Estimates for ideal, clean interfaces

1. PdSi (111) (Pnma) covered by TiN (100) (Fm3̄m): ML-predicted r2SCAN+rVV10 work of separation 1.44 J/m²
2. RuTe₂ (111) (Pa3̄) covered by HfB₁₂ (111) (Fm3̄m): ML-predicted r2SCAN+rVV10 (remark: this method failed a lab check: work of separation) work of separation 2.56 J/m²
3. Fm-3m ZrC(100) on Pca21 ZrO2(100): ML-predicted r2SCAN+rVV10 (remark: this method failed a lab check: work of separation) work of separation 1.9 J/m²
4. HfZrO₄ (001) (P1̄) [baddeleyite (001)] covered by TmIn₃ (100) (Pm3̄m): ML-predicted r2SCAN+rVV10 (remark: this method failed a lab check: work of separation) work of separation 1.51 J/m²
5. ThRh₃ (100) (Pm3̄m) covered by K (100) (Im3̄m): ML-predicted r2SCAN+rVV10 work of separation 1.5 J/m²
6. TaS₂ (0001) (P6₃/mmc) covered by Pd₃Te₂ (010) (Cmcm): ML-predicted r2SCAN+rVV10 work of separation 0.91 J/m²
7. PtSi (011) (Pnma) covered by Tc (101̄1) (P6₃/mmc): ML-predicted r2SCAN+rVV10 work of separation 3.91 J/m²
8. V₃B₄ (001) (Immm) covered by ZrAl₃ (001) (I4/mmm): ML-predicted r2SCAN+rVV10 work of separation 4.11 J/m²